Estimates from a network trained on simulations (not first-principles results):

We ran ML-r2SCAN+rVV10 with HSE06 band edges on the HfW$_{2}$(100) [Fd-3m]/bismuth germanate (100) [I-43d] interface (remark: this method failed a lab check) and found that its Φ$_{Bn}$ is 1.6 eV.
When Fm-3m TiC(100) on F-43m BeS(110) is calculated with ML-r2SCAN+rVV10 with HSE06 band edges (remark: this method failed a lab check), the Φ$_{Bn}$ is 2.0 eV.
We ran ML-r2SCAN+rVV10 with HSE06 band edges on the zirconium monosilicide (010) [Cmcm]/gallium arsenide (100) [F-43m] interface (remark: this method failed a lab check) and found that its Φ$_{Bn}$ is 1.0 eV.
We ran ML-r2SCAN+rVV10 with HSE06 band edges on the copper monotelluride (001) [Pmmn]/magnesium chloride (0001) [P-3m1] interface (remark: this method failed a lab check) and found that its Φ$_{Bn}$ is 2.8 eV.